# Approximate values from a learned model for possibly hypothetical materials (not calculations)

ML-r2SCAN with hybrid band edges run on Zn0.7Ti0.3O1.11N0.12 on top of germanium (remark: a learned potential made the glass; this method failed a lab check) finished: electron injection barrier = 1.30 eV
ML-r2SCAN with hybrid band edges run on Zr0.8Si0.2O1.6 on top of 1L-WS2 (remark: a learned potential made the glass; this method failed a lab check) finished: electron injection barrier = 1.66 eV
ML-r2SCAN with hybrid band edges run on Ti0.6Ga0.4O1.1N0.47 on top of gallium nitride (remark: a learned potential made the glass; this method failed a lab check) finished: electron injection barrier = 0.51 eV
ML-r2SCAN with hybrid band edges run on Mg0.6Zr0.4O1.4 on top of 1L-MoS2 (remark: a learned potential made the glass; this method failed a lab check) finished: electron injection barrier = 2.94 eV
ML-r2SCAN with hybrid band edges run on Zr0.6Si0.4O1.22N0.52 on top of gallium nitride (remark: a learned potential made the glass; this method failed a lab check) finished: electron injection barrier = 1.43 eV
ML-r2SCAN with hybrid band edges, after melting in r2SCAN run on zirconia on top of 1L-WS2 (remark: this method failed a lab check) finished: electron injection barrier = 1.41 eV
ML-r2SCAN with hybrid band edges run on amorphous Si0.7Sc0.3O1.13N0.48 on InAs (remark: a learned potential made the glass; this method failed a lab check) finished: electron injection barrier = 3.90 eV
ML-r2SCAN with hybrid band edges run on amorphous Y2O3 on 4H-SiC (remark: a learned potential made the glass; this method failed a lab check) finished: electron injection barrier = -0.21 eV
ML-r2SCAN with hybrid band edges run on Ga0.6Ti0.4O1.24N0.31 on top of 4H-SiC (remark: a learned potential made the glass; this method failed a lab check) finished: electron injection barrier = -0.27 eV
ML-r2SCAN with hybrid band edges run on amorphous Be0.9Ti0.1O1.1 on GaP (remark: a learned potential made the glass; this method failed a lab check) finished: electron injection barrier = 1.61 eV
ML-r2SCAN with hybrid band edges run on Ca0.6Y0.4O1.2 on top of 4H-SiC (remark: a learned potential made the glass; this method failed a lab check) finished: electron injection barrier = -0.43 eV
ML-r2SCAN with hybrid band edges run on InGaO4 on top of gallium nitride (remark: a learned potential made the glass; this method failed a lab check) finished: electron injection barrier = -0.82 eV
ML-r2SCAN with hybrid band edges run on thulium oxide on top of silicon (remark: a learned potential made the glass; this method failed a lab check; 4f levels left out) finished: electron injection barrier = 1.60 eV
ML-r2SCAN with hybrid band edges run on Ga0.7Mg0.3O1.35 on top of 4H-SiC (remark: a learned potential made the glass; this method failed a lab check) finished: electron injection barrier = -0.74 eV
ML-r2SCAN with hybrid band edges run on amorphous Zr0.6La0.4O1.8 on 4H-SiC (remark: a learned potential made the glass; this method failed a lab check) finished: electron injection barrier = 0.34 eV
ML-r2SCAN with hybrid band edges run on Sr0.7La0.3O1.15 on top of gallium nitride (remark: a learned potential made the glass; this method failed a lab check) finished: electron injection barrier = 1.19 eV